Q: What does ML-r²SCAN shifted to the HSE06 gap give for Na2MgGeS4 [I-42m]?
A: The Δn(λ → ∞) is 0.11.

Task: estimate the ML-r²SCAN+rVV10 shifted to the HSE06 gap result for TlCdSbCl6 [P312].
Answer: Δn(λ → ∞) 0.015

Task: estimate the ML-r²SCAN shifted to the HSE06 gap result for CaReN3 [C2/c].
Answer: Δn(λ → ∞) 0.18

Q: What does ML-r²SCAN shifted to the HSE06 gap give for LaVCu5O9 [Pca21]?
A: The Δn(λ → ∞) is 0.13.

Q: What does ML-r²SCAN shifted to the HSE06 gap give for Li3PH4 [Cmcm]?
A: The Δn(λ → ∞) is 0.12.

Q: What does ML-r²SCAN+U shifted to the HSE06 gap give for Sc4P2O9 [P-3c1]?
A: The Δn(λ → ∞) is 0.04.

Task: estimate the ML-r²SCAN+rVV10 shifted to the HSE06 gap result for Co(NH2)In [P-1].
Answer: Δn(λ → ∞) 0.4

Task: estimate the ML-r²SCAN+rVV10 shifted to the HSE06 gap result for CH4Co2O7As2 [P-1].
Answer: Δn(λ → ∞) 0.05

Task: estimate the ML-r²SCAN+U shifted to the HSE06 gap result for SrSnF4 [Cmc21].
Answer: Δn(λ → ∞) 0.05

Q: What does ML-r²SCAN+rVV10 shifted to the HSE06 gap give for Nb6Tc3IO25 [Cmcm]?
A: The Δn(λ → ∞) is 0.12.

Task: estimate the ML-r²SCAN shifted to the HSE06 gap result for ScSn4Bi3S12O4 [I4122].
Answer: Δn(λ → ∞) 0.10

Task: estimate the ML-r²SCAN+rVV10 shifted to the HSE06 gap result for C26H32N4O8Zn [P-1].
Answer: Δn(λ → ∞) 0.4

Q: What does ML-r²SCAN shifted to the HSE06 gap give for KNi2S3 [R-3m]?
A: The Δn(λ → ∞) is 0.8.

Q: What does ML-r²SCAN+rVV10 shifted to the HSE06 gap give for MgCl6 [P-1]?
A: The Δn(λ → ∞) is 0.7.

Task: estimate the ML-r²SCAN+rVV10 shifted to the HSE06 gap result for SiF4 [Cmmm].
Answer: Δn(λ → ∞) 0.012

Task: estimate the ML-r²SCAN shifted to the HSE06 gap result for CaZr2F10 [C2/c].
Answer: Δn(λ → ∞) 0.022

Task: estimate the ML-r²SCAN+U+rVV10 shifted to the HSE06 gap result for K3LiMn2IBr7 [P-4].
Answer: Δn(λ → ∞) 0.022

Task: estimate the ML-r²SCAN+U shifted to the HSE06 gap result for TiTcO4 [P4/mmm].
Answer: Δn(λ → ∞) 0.20

Task: estimate the ML-r²SCAN shifted to the HSE06 gap result for Ra6Ti4Zn3Ge6O29 [P-1].
Answer: Δn(λ → ∞) 0.06

Q: What does ML-r²SCAN+rVV10 shifted to the HSE06 gap give for Ge7H14ClNS2Sn [P-1]?
A: The Δn(λ → ∞) is 0.14.

Task: estimate the ML-r²SCAN+rVV10 shifted to the HSE06 gap result for HgAuBr3 [P212121].
Answer: Δn(λ → ∞) 0.26

Q: What does ML-r²SCAN+rVV10 shifted to the HSE06 gap give for C7H4P4O3Cd [P21/c]?
A: The Δn(λ → ∞) is 0.21.

Q: What does ML-r²SCAN+rVV10 shifted to the HSE06 gap give for BaSr3U2Sn2S12 [Amm2]?
A: The Δn(λ → ∞) is 0.14.

Task: estimate the ML-r²SCAN+rVV10 shifted to the HSE06 gap result for H21C18N7O11 [P-1].
Answer: Δn(λ → ∞) 0.4

Q: What does ML-r²SCAN+rVV10 shifted to the HSE06 gap give for UPaMn2Se6 [P-1]?
A: The Δn(λ → ∞) is 0.3.

Q: What does ML-r²SCAN shifted to the HSE06 gap give for Sr2YCo2GaO7 [Ima2]?
A: The Δn(λ → ∞) is 0.03.

Task: estimate the ML-r²SCAN+U shifted to the HSE06 gap result for SiP4O12 [P21].
Answer: Δn(λ → ∞) 0.018

Q: What does ML-r²SCAN+rVV10 shifted to the HSE06 gap give for C12H18IN [P21]?
A: The Δn(λ → ∞) is 0.10.

Task: estimate the ML-r²SCAN+rVV10 shifted to the HSE06 gap result for K4Sc7GaTe8S12 [P1].
Answer: Δn(λ → ∞) 0.6

Task: estimate the ML-r²SCAN+rVV10 shifted to the HSE06 gap result for Mn4H5FO2 [P21/c].
Answer: Δn(λ → ∞) 0.06

Task: estimate the ML-r²SCAN+rVV10 shifted to the HSE06 gap result for C3H2F3N3S [P21/c].
Answer: Δn(λ → ∞) 0.4

Task: estimate the ML-r²SCAN shifted to the HSE06 gap result for Ra2CaZn3H12 [R-3m].
Answer: Δn(λ → ∞) 0.03